ML-HSE06 hybrid DFT predicts that Cs2PmPb (Cmcm) (remark: 4f levels left out) has an estimated band gap of 0.00 eV.
ML-HSE06 hybrid DFT predicts that K2Mg3Br8 (C2/m) has an estimated band gap of 5.34 eV.
ML-HSE06 hybrid DFT gives CsMg2(OH)2F3 (P3m1) an estimated band gap of 6.49 eV.
ML-HSE06 hybrid DFT gives Mg<sub>2</sub>NiSb<sub>2</sub>Ag (C2/m, #12) an estimated band gap of 0.00 eV.
ML-HSE06 hybrid DFT predicts that Te<sub>16</sub>SeO<sub>47</sub> (C2, #5) has an estimated band gap of 2.29 eV.
ML-HSE06 hybrid DFT predicts that Cs<sub>2</sub>AcNp<sub>3</sub>O<sub>12</sub> (R-3m, #166) has an estimated band gap of 2.60 eV.
ML-HSE06 hybrid DFT predicts that C14H13N5OLi (P-1) has an estimated band gap of 3.44 eV.
ML-HSE06 hybrid DFT gives Li4ZrTiO6 (C2) an estimated band gap of 5.04 eV.
ML-G0W0 with spin-orbit coupling predicts that Al<sub>3</sub>GaAs<sub>2</sub>O<sub>9</sub> (P-1, #2) has an estimated band gap of 6.31 eV.
ML-HSE06 hybrid DFT predicts that Cs2YInCl6 (P21/c) has an estimated band gap of 4.25 eV.
ML-HSE06 hybrid DFT gives K<sub>2</sub>RbCuI<sub>4</sub> (Fddd, #70) an estimated band gap of 3.78 eV.
ML-HSE06 hybrid DFT predicts that SrGdMg<sub>3</sub>Ru<sub>2</sub>O<sub>8</sub> (P2/m, #10) has an estimated band gap of 0.38 eV.
ML-HSE06 hybrid DFT gives MgNb<sub>3</sub>Se<sub>6</sub> (P6<sub>3</sub>22, #182) an estimated band gap of 0.00 eV.
ML-HSE06 hybrid DFT predicts that CuPd<sub>2</sub>Se<sub>2</sub>S<sub>2</sub> (F-43m, #216) has an estimated band gap of 0.00 eV.
ML-HSE06 hybrid DFT predicts that Y<sub>8</sub>MnAl<sub>7</sub>O<sub>24</sub> (P-1, #2) has an estimated band gap of 2.90 eV.
ML-HSE06 hybrid DFT gives Nb<sub>3</sub>CrCo<sub>12</sub> (Cmmm, #65) an estimated band gap of 0.00 eV.
ML-HSE06 hybrid DFT gives C<sub>3</sub>N (Cmmm, #65) an estimated band gap of 0.09 eV.
ML-HSE06 hybrid DFT predicts that Na<sub>2</sub>CaPt<sub>2</sub>O<sub>6</sub> (C2/m, #12) has an estimated band gap of 3.50 eV.
ML-HSE06 hybrid DFT predicts that Ca<sub>3</sub>RuO<sub>6</sub> (R-3, #148) has an estimated band gap of 0.40 eV.
ML-HSE06 hybrid DFT predicts that C<sub>18</sub>H<sub>12</sub>Co<sub>6</sub> (P-1, #2) has an estimated band gap of 2.10 eV.
ML-HSE06 hybrid DFT gives Pt3Cr4O12 (Pnma) an estimated band gap of 1.95 eV.
ML-HSE06 hybrid DFT gives tripotassium phosphate (K<sub>3</sub>PO<sub>4</sub>) (P-42<sub>1</sub>c, #114) an estimated band gap of 5.84 eV.
ML-HSE06 hybrid DFT predicts that Ag3GaI4 (P-1) has an estimated band gap of 2.47 eV.
ML-HSE06 hybrid DFT predicts that Na<sub>3</sub>Fe<sub>3</sub>Ni<sub>6</sub>P<sub>3</sub>O<sub>19</sub> (C2/c, #15) has an estimated band gap of 2.55 eV.